hexagonal Ag2FeAl2O6 (space group P-6m2, hexagonal) by ML-r2SCAN+U => bulk elastic modulus 163 GPa
amorphous As36Sb27Se37 by ML-HSE06 (remark: a learned potential made the glass) => estimated electronic gap not counting tail states 1.66 eV
Ge2S (space group Cmcm) by ML-r2SCAN+rVV10 => elastic shear modulus 25.4 GPa
non-crystalline Ta0.68Zn0.32O2.02 by ML-r²SCAN (remark: a learned potential made the glass) => static dielectric constant 17.9
SrSiO3 (space group P-1), Sr and Si on each other's sites, charge: 0 by ML-r²SCAN => ΔE for site exchange of a nearby atom pair 5.66 eV
Zr3Si2 on Ge(110) by ML-r2SCAN with HSE06 band edges (remark: this method failed a lab check) => Schottky barrier height for electrons 0.51 eV
cubic CrTaTiO (space group F-43m, cubic) by ML-r²SCAN => plasma frequency 3.04 eV
Hf7WO16 (space group P1) by ML-r²SCAN => electron band mass 9.8 m0
tetragonal Au4Co (space group I4/m, tetragonal), (110) facet by ML-r²SCAN => work function 4.98 eV
KZnAuSe2 (space group Cmme) by ML-r2SCAN+rVV10 => effective mass of a hole (m*h) 0.55 m0
cubic RhPt3Ru4Y8 (space group Fm-3m, cubic) by ML-r²SCAN (remark: without LO-TO splitting) => highest phonon wavenumber at q = 0 (without LO–TO splitting) 201 1/cm
Pm-3m ErMg(110) on I-42d CuAlSe2(110) by ML-r2SCAN+rVV10 with HSE06 band edges (remark: this method failed a lab check; 4f levels left out) => Schottky barrier height for electrons 0.59 eV